A fitted model's guesses (not calculations):

[ML-r2SCAN] tetragonal CeOsSi [P4/nmm]: width of the hyperbolic frequency range = 0.000 eV
[ML-r2SCAN] Y3RhAu2In3 [P-62m]: width of the hyperbolic frequency range = 0.000 eV
[ML-r2SCAN+U+rVV10] monoclinic AgCl6K2Pt2 [C2/m]: width of the hyperbolic frequency range = 1.187 eV
[ML-r2SCAN] tetragonal Au4La2ZnZr3 [P-4m2]: width of the hyperbolic frequency range = 0.000 eV
[ML-r2SCAN+rVV10] trigonal As4CuLa2 [P31m]: width of the hyperbolic frequency range = 0.616 eV
[ML-r2SCAN] LaCo4Ga [P-6m2]: width of the hyperbolic frequency range = 0.000 eV
[ML-r2SCAN] Mg13Rh12C2N6 [Amm2]: width of the hyperbolic frequency range = 0.057 eV
[ML-r2SCAN] tetragonal CoCu3Sc4 [P4/mmm]: width of the hyperbolic frequency range = 0.000 eV
[ML-r2SCAN] orthorhombic AsHfPr [Pnma]: width of the hyperbolic frequency range = 0.000 eV
[ML-r2SCAN] Y5RuNi4 [P4/mmm]: width of the hyperbolic frequency range = 0.000 eV
[ML-r2SCAN] orthorhombic Al4MgSc [Pmma]: width of the hyperbolic frequency range = 0.000 eV
[ML-r2SCAN] MnCoPt3Au4N3 [P-1]: width of the hyperbolic frequency range = 0.000 eV
[ML-r2SCAN] orthorhombic CoCuZr3 [Cmcm]: width of the hyperbolic frequency range = 0.000 eV
[ML-r2SCAN] tetragonal Co8La3P8 [P4/mmm]: width of the hyperbolic frequency range = 0.000 eV
[ML-r2SCAN] tetragonal Cu2Sn2Tm [I4/mmm]: width of the hyperbolic frequency range = 0.000 eV
[ML-r2SCAN] tetragonal Ni3Sb4Y10 [I4/mmm]: width of the hyperbolic frequency range = 0.000 eV
[ML-r2SCAN] Ti12Ga2Pt13Rh2W [Ima2]: width of the hyperbolic frequency range = 0.000 eV
[ML-r2SCAN] monoclinic Co2La2Ru [C2/c]: width of the hyperbolic frequency range = 0.000 eV
[ML-r2SCAN] tetragonal Pd2SnY [P4/mmm]: width of the hyperbolic frequency range = 0.000 eV
[ML-r2SCAN] rhombohedral C2Mo2Ti [R-3m]: width of the hyperbolic frequency range = 0.000 eV
[ML-r2SCAN] Ti4PtSi4 [C2/m]: width of the hyperbolic frequency range = 0.000 eV
[ML-r2SCAN] tetragonal BiCrPd5 [P4/mmm]: width of the hyperbolic frequency range = 0.000 eV
[ML-r2SCAN] Zn7In8IrRh12 [R-3m]: width of the hyperbolic frequency range = 0.000 eV
[ML-r2SCAN] orthorhombic NiSc2Zn [Pbcn]: width of the hyperbolic frequency range = 0.000 eV
[ML-r2SCAN] tetragonal Fe2VY3 [P4/mmm]: width of the hyperbolic frequency range = 0.000 eV
[ML-r2SCAN] tetragonal InPd6W [P4/mmm]: width of the hyperbolic frequency range = 0.000 eV
[ML-r2SCAN] orthorhombic Mg3Ta [Cmcm]: width of the hyperbolic frequency range = 0.000 eV
[ML-r2SCAN] tetragonal Ba2Mg2Mo [I4/mmm]: width of the hyperbolic frequency range = 0.000 eV
[ML-r2SCAN] orthorhombic CSc4Se3 [Cmmm]: width of the hyperbolic frequency range = 0.000 eV
[ML-r2SCAN] SrGeAl4 [Cmcm]: width of the hyperbolic frequency range = 0.000 eV
[ML-r2SCAN] monoclinic HfLa2P4Sr [P2/m]: width of the hyperbolic frequency range = 0.000 eV
[ML-r2SCAN] tetragonal In5Si2 [P4/mmm]: width of the hyperbolic frequency range = 0.000 eV